# Output of a DFT surrogate for materials that may not exist

formula	symmetry	method	refractive index at 589 nm (across c)
B4MgAs3O12	I4/mmm	ML-r2SCAN+U shifted to the HSE06 gap	1.82
tetragonal Be2Hf2O7Zn	P-42_1m, No. 113	ML-r2SCAN shifted to the HSE06 gap	1.97
tetragonal Ce2Cl3N	I4_1/a, No. 88	ML-r2SCAN+U shifted to the HSE06 gap	1.99
K2MgGeSe4	I-42m	ML-r2SCAN+rVV10 shifted to the HSE06 gap	2.28
rhombohedral C2CaCs2O6	R-3m, No. 166	ML-r2SCAN shifted to the HSE06 gap	1.70
Cu2AgB2RhF14	P42nm	ML-r2SCAN+U shifted to the HSE06 gap	1.59
tetragonal F8NpRb3	I4/mmm, No. 139	ML-r2SCAN shifted to the HSE06 gap	1.51
tetragonal CaCl4Fr2	I4/mmm, No. 139	ML-r2SCAN+rVV10 shifted to the HSE06 gap	1.67
rhombohedral Cs2GeP2Rb2	R-3m, No. 166	ML-r2SCAN+rVV10 shifted to the HSE06 gap	2.92
rhombohedral Al2CoS4	R3, No. 146	ML-r2SCAN shifted to the HSE06 gap	2.29
tetragonal Cu6S8TiZn3	I-42m, No. 121	ML-r2SCAN shifted to the HSE06 gap	3.04
tetragonal GeO2S2Sr2	I4/mmm, No. 139	ML-r2SCAN shifted to the HSE06 gap	2.28
trigonal Br6ClRh3S	P3m1, No. 156	ML-r2SCAN+rVV10 shifted to the HSE06 gap	3.06
trigonal F6Hg2Sr	P-31m, No. 162	ML-r2SCAN shifted to the HSE06 gap	1.61
Na2CeF6	R-3	ML-r2SCAN+rVV10 shifted to the HSE06 gap	1.57
trigonal I21La3LiMg3Rb2Tl	P3, No. 143	ML-r2SCAN+rVV10 shifted to the HSE06 gap	2.37
trigonal CeCl6GeNa	P-31c, No. 163	ML-r2SCAN+U shifted to the HSE06 gap	1.77
trigonal LBGO (LaGeBO5)	P3_1, No. 144	ML-r2SCAN shifted to the HSE06 gap	1.83
tetragonal InMg2NaS4	I-42m, No. 121	ML-r2SCAN+rVV10 shifted to the HSE06 gap	2.12
tetragonal I2LiRb	P4/nmm, No. 129	ML-r2SCAN+rVV10 shifted to the HSE06 gap	1.86
tetragonal CaLiNpO4	I4mm, No. 107	ML-r2SCAN shifted to the HSE06 gap	2.01
NaYS2	R-3m	ML-r2SCAN shifted to the HSE06 gap	2.33
tetragonal CGa2S	I-4, No. 82	ML-r2SCAN shifted to the HSE06 gap	2.82
Li2WBr6	R-3	ML-r2SCAN+rVV10 shifted to the HSE06 gap	2.21
tetragonal MnO6PtZr	P4_2nm, No. 102	ML-r2SCAN+U shifted to the HSE06 gap	2.77
MnO(SeO4)	P4/n	ML-r2SCAN+U+rVV10 shifted to the HSE06 gap	2.36
tetragonal FeMoNaO8W	I-4, No. 82	ML-r2SCAN shifted to the HSE06 gap	2.13
CuSi2Co3O8	R3m	ML-r2SCAN+U shifted to the HSE06 gap	2.00
tetragonal KNaSc2Se4	I-4, No. 82	ML-r2SCAN+rVV10 shifted to the HSE06 gap	2.32
rhombohedral MgO3Pt	R-3, No. 148	ML-r2SCAN shifted to the HSE06 gap	2.41
trigonal Cs6F8Mg	P-31m, No. 162	ML-r2SCAN shifted to the HSE06 gap	1.49
rhombohedral magnesium metatitanate (MgTiO3)	R-3c, No. 167	ML-r2SCAN shifted to the HSE06 gap	2.29